Q: What does ML-r²SCAN give for H2LiO4V (P2_1)?
A: The ion-clamped dielectric constant (r²SCAN) is 2.89.

Task: estimate the ML-r²SCAN result for Ca2NbO6Tm (Imm2).
Answer: high-frequency dielectric constant 4.15

Task: estimate the ML-B3LYP result for O6PbZr2 (P-31m).
Answer: high-frequency dielectric constant 4.96

Task: estimate the ML-r²SCAN result for SrB4Se7 (Pmn21).
Answer: high-frequency dielectric constant 6.84

Q: What does ML-HSE06 give for BiGaO6Pd (P-31c)?
A: The high-frequency dielectric constant is 7.30.

Q: What does ML-r²SCAN give for Cu3I6Tm (P-31m)?
A: The ion-clamped dielectric constant (r²SCAN) is 4.87.

Q: What does ML-HSE06 give for KScZrS4 (Imma)?
A: The high-frequency dielectric constant is 5.26.

Task: estimate the ML-r²SCAN result for SrNb2O6 (Cm).
Answer: high-frequency dielectric constant 4.97

Task: estimate the ML-HSE06 result for As4Cu2HK3O14 (P-1).
Answer: high-frequency dielectric constant 2.75

Q: What does ML-r2SCAN and HSE06 give for ordered Ba0.5Sr0.5Ni2F6 (P-3m1)?
A: The high-frequency dielectric constant is 2.32.

Task: estimate the ML-r2SCAN+rVV10 and HSE06 result for Ge2RbTe7V (C2).
Answer: high-frequency dielectric constant 11.0

Task: estimate the ML-r²SCAN result for LaGa3(BO3)4 (R32).
Answer: high-frequency dielectric constant 3.39

Task: estimate the ML-r²SCAN result for O6Sr2TeZn (Fm-3m).
Answer: high-frequency dielectric constant 3.90

Q: What does ML-r²SCAN give for LaO3 (C2/m)?
A: The high-frequency dielectric constant is 4.76.

Task: estimate the ML-HSE06 result for F12Hg2Mn2Pu (Pmmm).
Answer: high-frequency dielectric constant 2.79

Q: What does ML-r2SCAN+rVV10 and PBEsol+U give for CoTe (F-43m)?
A: The high-frequency dielectric constant is 12.8.